Surrogate-model predictions for possibly hypothetical materials (not first-principles results)

crystal	symmetry	case	functional	remark	result
Ga4CoGe12OsPt2	P-6m2	-	ML-r2SCAN+rVV10	-	E_form -0.09 eV per atom
crystalline Hf3YC4 on amorphous HfO2	-	-	ML-r²SCAN	a learned potential made the glass	rigid work of separation 3.58 J m-2
GaN/InₓAl₁₋ₓN (x = 0.0625) interface on Al₀.₁₈₇₅Ga₀.₈₁₂₅N(0001)	-	-	ML-HSE06 + SOC	this method failed a lab check	conduction-band offset (In₀.₀₆₂₅Al₀.₉₃₇₅N minus GaN) 0.98 eV
monoclinic LiV₄Co₃O₁₀	C2, No. 5	-	ML-r2SCAN+U and HSE06	-	ε(0) 14.7
amorphous La61Ti32S7 oxide	-	-	ML-r²SCAN	a learned potential made the glass	per-atom formation energy -3.35 eV per atom
amorphous C₁₀H₂₄N₃₄Si₃₂ (density 2.278 g/cm³)	-	-	ML-r²SCAN	a learned potential made the glass	zero-frequency dielectric constant 6.44
tetragonal Er₅Pd₂Au	P4/ncc, No. 130	interstitial Pd (Pdᵢ) diffusion, path: the easiest	ML-r2SCAN on a learned potential's paths	-	migration barrier 0.70 eV
tetragonal PbTi₁₅O₃₂	P4̄m2, No. 115	substitutional N impurity at the O site (N_O)	an ML model of the study of a defect (r2SCAN, against HSE06's band edges, with one trapped carrier's self-interaction removed)	further charges may be stable	E_form (mid-gap Fermi level, growth conditions favoring the defect) 3.90 eV
tetragonal ordered CaSe₀.₅S₀.₅	P4̄m2, No. 115	substitutional Fe impurity at the Ca site (Fe_Ca)	ML-HSE	further charges may be stable	(+1/0) CTL above the VBM 1.12 eV
amorphous Bi₂O₃-SiO₂ (molar ratio 85.2:14.8)	-	-	ML-r2SCAN+rVV10	a learned potential made the glass	mass per unit volume 8.09 g/cm3
Ag (111) contact to single-layer WSSe (S side down)	-	-	ML-r2SCAN+rVV10 with HSE06 band edges	this method failed a lab check	barrier height ΦBn 0.33 eV
orthorhombic Ag₈SiS₆	Pmn2₁, No. 31	(172)-oriented surface	ML-r²SCAN	-	VBM depth below vacuum 5.55 eV
cubic Fe	Im3̄m, No. 229	palladium dissolved at low concentration	ML-r²SCAN	-	E_sol relative to the pure solute element 0.53 eV
rhombohedral BaLa₈Al₂Ni₄Pt₄	R3m, No. 160	-	ML-r²SCAN	-	E_form -0.71 eV per atom
TiNb3Tc3NiB4	Amm2	-	ML-r²SCAN	-	G-modulus 172 GPa
Fd-3m NdMg2(110) on I-42d CuInS2(110), fit 2	-	-	ML-r2SCAN+rVV10	this method failed a lab check	ideal work of separation 2.19 J m-2
monoclinic CsRbPbBr₆	C2/m, No. 12	-	ML-r2SCAN+rVV10	without LO-TO splitting	highest Γ-point phonon frequency 188 1/cm
IrGe in contact with AlN (0001)	-	-	ML-r²SCAN	-	energy per unit interface area 2.04 J m-2
ZnTe/Zn₀.₂₅Cd₀.₃₁₂₅Mg₀.₄₃₇₅S₀.₇₅Se₀.₂₅ interface on GaSb(110)	-	-	ML-HSE06 + SOC	this method failed a lab check	conduction-band offset (Zn₀.₂₅Cd₀.₃₁₂₅Mg₀.₄₃₇₅S₀.₇₅Se₀.₂₅ minus ZnTe) -0.99 eV
Cu (111) contact to single-layer α-In₂Se₃ (octahedral In down)	-	-	ML-r2SCAN+rVV10 with HSE06 band edges	this method failed a lab check	barrier height ΦBn -0.49 eV
amorphous Sb₄₈Se₄₁S₆Hf₅	-	-	ML-r2SCAN+rVV10	a learned potential made the glass	energy of formation ΔEf -0.22 eV per atom
HfMo₂ in contact with GaSb (110)	-	-	ML-r²SCAN	-	energy per unit interface area 0.60 J m-2
amorphous Y0.8Si0.2O1.6 on Ge7Sn	-	-	ML-r2SCAN with hybrid band edges	a learned potential made the glass; this method failed a lab check	conduction band discontinuity (Y₀.₈Si₀.₂O₁.₆ relative to Ge₇Sn) 3.33 eV
tetragonal Hf₄ScZn₇Cu₂	P4mm, No. 99	-	ML-r²SCAN	-	plasma frequency ωp 3.46 eV
Mg21FeSi3N19	P-1	(10-2) surface	ML-r²SCAN	-	VBM depth below vacuum 3.21 eV
tetragonal Sr₂MgSi₂O₇	P4̄2₁m, No. 113	substitutional Sc impurity at the Mg site (Sc_Mg)	ML-HSE	further charges may be stable	(+1/0) CTL above the VBM 5.78 eV
amorphous Si₀.₅₉Mg₀.₄₁O₀.₁₂N₀.₉₈	-	-	ML-r2SCAN+rVV10	a learned potential made the glass	energy of formation ΔEf -1.36 eV per atom
monolayer SnSe on Mo(110)	-	-	ML-r2SCAN+rVV10	-	unrelaxed W_sep 3.83 J m-2
orthorhombic Sr₃Mg₂O₅	Immm, No. 71	(001)-oriented surface	ML-r²SCAN	-	surface energy γ 0.76 J m-2
monoclinic Tl₂CrO₄	C2/m, No. 12	paired O-on-Cr and Cr-on-O antisites, charge: 0	ML-r²SCAN	-	formation energy of a close antisite pair 7.13 eV
orthorhombic Mg₃B₂N₄	Pnnm, No. 58	-	ML-r²SCAN	without LO-TO splitting	highest Γ-point phonon frequency 1817 1/cm
tetragonal AcAgOS	P4/nmm, No. 129	-	ML-r²SCAN	-	E_form -2.23 eV per atom